Machine-learning estimates, not calculations

| Crystal | Method | Remark | W_sep [J/m2] |
|---|---|---|---|
| RbN3 (112) grown on InGaAs2 (001) [zincblende (100)] | ML-r2SCAN+rVV10 | - | 0.53 |
| I4/mmm MoSi2(101) on C2/c CaGa4O7(20-1) | ML-r2SCAN+rVV10 | this method failed a lab check: work of separation | 2.02 |
| W5Si3 (110) grown on TiAl3 (101) | ML-r2SCAN+rVV10 | - | 3.69 |
| NdMg2 (111) grown on SrMg2N2 (0001) | ML-r2SCAN+rVV10 | this method failed a lab check: work of separation | 1.55 |
| P63/mmc Hf(0001) on Pm-3n W(100) | ML-r2SCAN+rVV10 | - | 5.18 |
| Cmcm YGe(010) on P63/mmc NiSb(10-10) | ML-r2SCAN+rVV10 | - | 1.64 |
| TmAu (110) grown on Th3P4 (110) | ML-r2SCAN+rVV10 | this method failed a lab check: work of separation | 1.9 |
| Co2AlSi2 (0001) grown on CrSb (10-10) | ML-r2SCAN+rVV10 | - | 1.84 |
| Pnma Co2Si(101) on R-3m Bi2Te2S(0001) | ML-r2SCAN+rVV10 | this method failed a lab check: work of separation | 1.43 |
| MoSi2 (001) grown on Ga3PO7 (11-20) | ML-r2SCAN+rVV10 | this method failed a lab check: work of separation | 2.35 |
| MnSb (10-10) grown on TaSe3 (10-2) | ML-r2SCAN+rVV10 | - | 0.5 |
| BaNb7O9 (001) grown on CaTe (100) | ML-r2SCAN+rVV10 | this method failed a lab check: work of separation | 0.59 |